Surrogate-model predictions

wurtzite GaN, nearest-neighbor Ga_N–Ba_Ga pair; surrogate HSE (remark: shallow levels aren't counted); transition level above valence band (+1/0) 2.12 eV
alpha-Al2O3 (R-3c), Mg on Al's site next to W on Al's site; estimated HSE (remark: shallow levels aren't counted); transition level below conduction band (-1/-2) 1.09 eV
quartz (SiO2) (P3_221), nearest-neighbor Zn_Si–Be_Si pair; estimated HSE; binding energy (positive if they attract) (Fermi level at mid-gap) -1.34 eV
hexagonal La2O3 (P-3m1), In on La's site next to In on La's site; surrogate HSE; binding energy (positive if they attract) (Fermi level at mid-gap) 0.19 eV
anatase TiO2, nearest-neighbor V_Ti–C_O pair; ML-HSE; binding energy (positive if they attract) (Fermi level at the host's own trapped hole's level) 1.43 eV
c-Si, nearest-neighbor Be_i–Cl_Si pair; ML-predicted HSE (remark: shallow levels aren't counted); transition level above valence band (+1/0) 0.84 eV
4H-SiC, nearest-neighbor Pd_C–B_C pair; surrogate HSE; binding energy (positive if they attract) (between neutral defects) 1.6 eV
monoclinic ZrO2, nearest-neighbor S_O–Cl_O pair; ML-HSE; binding energy (positive if they attract) (Cl_O(0) + S_O(0) → Cl_O–S_O(0)) 0.38 eV
CuAu-I ordered InGaAs2 (P-4m2), nearest-neighbor Ta_In–Ta_Ga pair, alloy in an ordered configuration; ML-predicted HSE; binding energy (positive if they attract) (Ta_Ga(+1) + Ta_In(0) → Ta_Ga–Ta_In(+1)) 0.33 eV
InGaZnO4 (P2/m), nearest-neighbor Ti_Ga–Sr_In pair, alloy in an ordered configuration; ML-HSE; binding energy (positive if they attract) (Fermi level at mid-gap) 0.4 eV
BN (F-43m), Ge migration by the interstitial mechanism, zinc-blende, charge +1; ML-predicted HSE; migration barrier 2.29 eV
2H-WS2, nearest-neighbor Zr_W–As_S pair; ML-estimated HSE; binding energy (positive if they attract) (Fermi level at the valence band's top) 0.37 eV
cubic Y2O3, nearest-neighbor O_i–Mg_Y pair; surrogate HSE (remark: shallow levels aren't counted); transition level above valence band (-1/-3) 2.48 eV
ZnTe (F-43m), Au migration by the interstitial mechanism, zinc-blende, charge -1; ML-predicted r²SCAN; migration barrier 0.66 eV
beta-Si3N4, nearest-neighbor Mg_Si–Ca_Si pair; surrogate HSE; binding energy (positive if they attract) (Ca_Si(-2) + Mg_Si(-2) → Ca_Si–Mg_Si(-4)) -2.06 eV
2H-AlN, nearest-neighbor Na_i–B_Al pair; estimated HSE; binding energy (positive if they attract) (Fermi level at mid-gap) 0.46 eV